Estimates, from a fitted model

Columns: ML-estimated heat of formation [eV/atom]; ML-estimated compression modulus [GPa]
V6S11 | -1.00 59
Ag6SrSe4 | -0.54 54
O17Ni4 | -0.37 31.6
TiAlMgO4F | -3.37 137
BO2 | -1.97 15.8
K2PdBr3.26Cl0.74 | -1.44 13.5
TbO3 | -2.45 114
Al3C | -0.13 116
InClO (Pmmn) | -1.70 37.0
S2Se | 0.00 10.8
TiH2As2S6 | -0.47 18.2
RbAl14Se22Au3 | -0.97 33.5
PtK2I4 | -1.06 11.0
Mo0.1Pt1.9 | 0.01 281
LiSmF4 | -4.05 77
AuNaRb2Cl6 | -1.48 18.0
CoNa2O2 | -1.50 59
Ir0.8Rh0.2As2 | -0.51 177
SrMg(CO3)2 | -2.43 83
Na2Se5 | -0.54 17.8
Ru6Nb | -0.12 292
K0.5Na0.5SnI3 | -0.90 14.0
Mn11Ni4 | -0.14 101
Bi2TiO5 | -2.03 58